Estimates for ideal, clean interfaces

When cubic LaRu2(111) grown on cubic HfB12(111) is calculated with estimated r2SCAN+rVV10, the work of separation is 4.97 J/m².

When α-Mg3Sb2(0001) grown on rhombohedral Tl2O(0001) is calculated with estimated r2SCAN+rVV10, the work of separation is 0.43 J/m².